Estimates for ideal, clean interfaces

formula	theory	remark	work of separation W_sep [J m-2]
Pm-3m LuMg(100) on P4/mmm CuAu(001)	ML-estimated r2SCAN+rVV10	-	3.77
Sr2Ru3O10 (10-1)/PtP2 (100)	ML-estimated r2SCAN+rVV10	this method failed a lab check: work of separation	2.68
RuO2 (101)/TiAl (001)	ML-estimated r2SCAN+rVV10	-	6.68
I41/amd TiO2(101) on Pna21 MgGeN2(010)	ML-estimated r2SCAN+rVV10	-	1.24
YMg (111)/bcc W (111)	ML-estimated r2SCAN+rVV10	-	3.54
Ir (110)/Au2O3 (010)	ML-estimated r2SCAN+rVV10	this method failed a lab check: work of separation	3.46
PdTe (0001)/Ru (10-10)	ML-estimated r2SCAN+rVV10	-	3.24
CaBr2 (010)/TiO2 (110) [P4_2/mnm]	ML-estimated r2SCAN+rVV10	-	0.83
MgH2 (100)/Ca4As2O (001)	ML-estimated r2SCAN+rVV10	-	0.82
YbIn (111)/ZrSi2 (001)	ML-estimated r2SCAN+rVV10	-	1.97
AlB2-type YSi2 (11-20)/TaN (10-10) [P-6m2]	ML-estimated r2SCAN+rVV10	-	1.51
KCl (110)/HgCdO2 (100)	ML-estimated r2SCAN+rVV10	-	0.62
K2Te (111)/BiTaO4 (010)	ML-estimated r2SCAN+rVV10	-	0.89
HoHg (100)/SrCaGe (001)	ML-estimated r2SCAN+rVV10	this method failed a lab check: work of separation	1.61
TiSi2 (001) [Cmcm]/Ag (110)	ML-estimated r2SCAN+rVV10	-	1.93
Ta5N6 (0001)/TaNi2 (001)	ML-estimated r2SCAN+rVV10	-	2.85
TbAs (100)/TbHg (100)	ML-estimated r2SCAN+rVV10	-	1.97
AlB2 (10-12)/MnBi (10-10)	ML-estimated r2SCAN+rVV10	-	1.68
P6/mmm YSi2(10-11) on R3c LiNbO3(11-20)	ML-estimated r2SCAN+rVV10	this method failed a lab check: work of separation	1.13
I4/mcm Zr2Si(101) on Pbam Ru5Si3(010)	ML-estimated r2SCAN+rVV10	-	4.32
Ir (111)/Pd16S7 (110)	ML-estimated r2SCAN+rVV10	-	3.25
CoB (110)/NiB (010)	ML-estimated r2SCAN+rVV10	-	3.97
HgIn (10-14)/Cs2SnCl6 (111)	ML-estimated r2SCAN+rVV10	this method failed a lab check: work of separation	0.25
P-3m1 SrZn2P2(0001) on P-3m1 SrMg2N2(0001)	ML-estimated r2SCAN+rVV10	-	1.15